{"compound": "Ta₂Cu₄O₉", "space_group": "P3̄c1", "system": "(101̄0) surface plane, from the bulk band edges", "method": "ML-HSE", "ionization potential (IP) [eV]": 6.99}
{"compound": "1T-TaS₂–1L PtS₂ interface", "method": "ML-r2SCAN+rVV10 with HSE06 band edges", "remark": "this method failed a lab check", "n-type SBH [eV]": 0.96}
{"compound": "amorphous zinc gallium oxide (Zn₀.₈₃Ga₀.₁₇O₁.₀₈₅)", "method": "ML-r²SCAN", "remark": "a learned potential made the glass", "zero-frequency dielectric constant": 12.0}
{"compound": "triclinic HfZrO₄(001) [baddeleyite (001)]/orthorhombic ZrSi(010) interface", "method": "ML-r2SCAN+rVV10", "remark": "this method failed a lab check", "interfacial work of separation [J m⁻²]": 1.73}
{"compound": "rhombohedral ZnPdF₆(0001)/CaF2-type NiSi₂(111) interface", "method": "ML-r2SCAN+rVV10", "remark": "this method failed a lab check", "interfacial work of separation [J m⁻²]": 3.87}
{"compound": "YBO₃ (yttrium borate)", "space_group": "R3̄c", "method": "ML-r2SCANh", "remark": "without LO-TO splitting", "highest optical phonon frequency at Γ [cm⁻¹]": 1269}
{"compound": "Ir3Ga2Al", "space_group": "P4/mmm", "method": "ML-r²SCAN", "E_form [eV per atom]": -0.62}
{"compound": "Zn₇Hg₈YO₁₆", "space_group": "C2/m", "system": "Hg_Y + Y_Hg antisite pair, charge: 0", "method": "ML-r²SCAN", "energy cost of swapping two nearby atoms [eV]": 0.87}